Note: every value here is a machine-learned estimate of the named method's result; none was calculated or measured. Some random noise has been added.

In the estimated r2SCAN description of Zn on a host lattice site at the interface that Si3Ge(001) forms with amorphous Al0.5Ca0.5O0.91N0.23 (remark: an idealized interface; a learned potential made the glass), the segregation energy (energy change on moving the dopant from inside the semiconductor to its most stable interface site) is about -0.21 eV.
The entry for As occupying one Si site at the junction of Ti3Rh5 (relaxed from COD 1523696) and Si(110) (remark: an idealized interface) records the estimated r2SCAN best-site segregation energy (interface minus semiconductor interior) as -0.6 eV.
With the estimated r2SCAN functional, the best-site segregation energy for Bi at a site normally held by Si at the boundary between Si(001) and a film of Y2C (remark: an idealized interface) works out to about -1.1 eV.
System: an interface between NbCr2 and Si(111) containing an extra vanadium atom between lattice sites (remark: an idealized interface); functional: estimated r2SCAN; segregation energy per dopant atom: -2.78 eV.
What does estimated r2SCAN give for the interfacial dopant segregation energy of Ti at an interstitial site at the buried interface of Ru2Si (Co2Si type)-covered Ge(111) (remark: an idealized interface)? -3.05 eV.
The entry for the Ru interstitial in the interfacial region of RuO2/Si(110) (remark: an idealized interface) records the estimated r2SCAN dopant segregation energy (best interface site relative to the semiconductor interior, negative if the interface is preferred) as -0.7 eV.
In this work, the dopant segregation energy for WB on Si(110) with a single Zr interstitial at the interface (remark: an idealized interface) at the estimated r2SCAN level is -3.61 eV.
Result for substitutional Sb on the Si site at the interface of amorphous Sc0.8Y0.2O1.5 on Si(001) (remark: an idealized interface; a learned potential made the glass), estimated r2SCAN level, solute segregation energy (energy with the dopant at its preferred interface site less that with it in the semiconductor): -0.4 eV.
